Surrogate-model predictions for real and hypothetical materials (not simulated directly):

At the ML-r2SCAN+rVV10 level, amorphous Hf37Si29Zr19Al15 oxide (remark: a learned potential made the glass) shows a mass density (ρ) of 5.7 g/cc.
At the ML-r2SCAN level, a neutral vacancy on the Zn sublattice in triclinic Li₂Nb₄O₁₂Zn (P1) (Zn-rich conditions) shows a formation energy of 6.5 eV.
According to ML-r2SCAN+rVV10 with HSE06 band edges, hexagonal CdS(101̄0) contacted by fcc Th(100) (remark: this method failed a lab check) has a Schottky barrier height for electrons of 0.0 eV.
According to ML-r2SCAN+rVV10, the 1L Bi₂Se₃/NbS₂ interface has an unrelaxed work of separation W_sep of 0.3 J/m^2.
At the ML-r2SCAN with HSE06 band edges level, a vacancy on the O sublattice in monoclinic CaHf₂O₅ (P2₁/c) (at the allowed chemical potentials that minimize its formation energy) (remark: further charges may be stable) shows a defect formation enthalpy with the Fermi energy at midgap of -1.1 eV.
According to ML-r2SCAN, triclinic Li₂Mo₃S₄ (P1̄) has a bulk modulus B_0 of 68 GPa.
At the ML-HSE06 level, orthorhombic Hg₂I₂Se₂Zn (I222) shows a predicted band gap of 2.2 eV.
At the ML-r2SCAN+rVV10 level, monoclinic GePb₂Se₂Sn (P2₁/c) shows a predicted band gap of 0.1 eV.
According to ML-r2SCAN, V2CuZn8 (P4/mmm) has a formation energy of -0.1 eV/atom.
At the ML-HSE06 level, the (211) face of tetragonal magnesium orthosilicate (Mg₂SiO₄) (I4̄2d) (from the bulk band edges) shows an E_vac − E_VBM of 8.5 eV.
At the ML-r2SCAN and r2SCAN+rVV10 level, H27C27O8 (P1) shows an electronic contribution to the dielectric constant of 2.9.
According to ML-r2SCAN, quasi-harmonic to first order, monoclinic zinc orthotellurate (Zn₃TeO₆) (P2₁/c) has a mean linear thermal expansion coefficient at 300 K from r2SCAN of 9 ppm/K.
At the ML-HSE06 level, tetragonal ordered Mg₀.₇₅Zn₀.₂₅Se (I4̄2m) shows a predicted band gap of 3.3 eV.
At the ML-r2SCAN+rVV10 level, bilayer Mn2SeS2 (remark: this method failed a lab check) shows a reversible work of separation per unit interface area of 0.41 J/m^2.
According to ML-HSE06, Ta2W2O11 (R-3m) has an electronic contribution to the dielectric constant of 3.7.
At the ML-r2SCAN+rVV10 level, the (010) surface of GaI5Cl14 (P2/c) shows an E_vac − E_VBM of 7.1 eV.
At the ML-HSE06 level, a P antisite on the Se site in orthorhombic PRhSe (Pmn2₁) (remark: further charges may be stable) shows a (+/0) donor level above the valence band of 0.1 eV.
According to ML-r2SCAN and r2SCAN+rVV10, monoclinic BSb₃Si₂ (Cm) has an ε_s of 12.
According to ML-r2SCAN, the orthorhombic BaBi₃Si₂(211) surface (Imma) has an E_vac − E_F of 3.8 eV.
According to ML-r2SCAN, monoclinic Cl₉Ni₁₁Sb₃Si (P2/m) has a bulk modulus B_0 of 26 GPa.
At the ML-r2SCAN, quasi-harmonic to first order level, hexagonal As₄MgPd₆ (P6̄m2) shows a mean linear thermal expansion coefficient at 300 K from r2SCAN of 16 ppm/K.
At the ML model of a dielectric-dependent hybrid + SOC level, a KₓNa₁₋ₓSbO₃ (x = 0.5)/SrTiO₃ heterostructure on SrTiO₃(001) (remark: this method failed a lab check) shows a conduction-band offset (SrTiO₃ minus K₀.₅Na₀.₅SbO₃) of 2.0 eV.
According to ML-r2SCAN+rVV10, K3GaBi2 (Ibam) has a conduction-band effective mass of 0.13 m0.
At the ML-r2SCAN+U level, the orthorhombic Ca₄CrGaNb₂O₁₂(010) surface (Pmn2₁) (from the bulk band edges) shows an E_vac − E_VBM of 5.9 eV.
At the ML-r2SCAN with HSE06's shift level, amorphous Zn48Se28W24 oxide (remark: a learned potential made the glass; this method failed a lab check) shows a predicted Tauc bandgap E_g of 4.2 eV.
At the ML-BEEF-vdW, on RPBE's structures level, the (0001) surface of MgMo6S8 (R-3) shows a BEEF-vdW adsorption energy of CO of -1.1 eV.
According to ML-r2SCAN, hexagonal beryllium nitride has a bulk modulus B_0 of 224 GPa.
According to ML-r2SCAN+rVV10, orthorhombic Ge₅Mg₆ (Ibam) has a bulk modulus B_0 of 56 GPa.
According to ML-r2SCAN with hybrid band edges, La₀.₇Al₀.₃O₀.₉₁N₀.₃₉/GaN (remark: a learned potential made the glass; this method failed a lab check) has a conduction band offset (barrier for electrons) of 1.1 eV.
According to ML-r2SCAN, orthorhombic CaPb₃Sn (Cmcm) has a predicted band gap of 0.0 eV.
At the ML-r2SCAN+rVV10 level, monoclinic As₃ScW (C2/m) shows a bulk modulus B_0 of 110 GPa.
According to ML-r2SCAN, tetragonal NpS₁₀Th₄ (I4/m) has an ε_s of 20.